## AlSb0.8125As0.1875/InSb0.0625As0.9375 heterostructure, coherently strained to (001)-oriented GaSb
ML-HSE06 + spin-orbit coupling results
remark: this method failed a lab check
CBM of InAs0.9375Sb0.0625 relative to AlAs0.1875Sb0.8125: -1.31 eV

## ZnSe/In0.4375Al0.5625As0.8125Sb0.1875 heterostructure, coherently strained to (110)-oriented GaAs
ML-HSE06 + spin-orbit coupling results
remark: this method failed a lab check
CBM of In0.4375Al0.5625As0.8125Sb0.1875 relative to ZnSe: -0.04 eV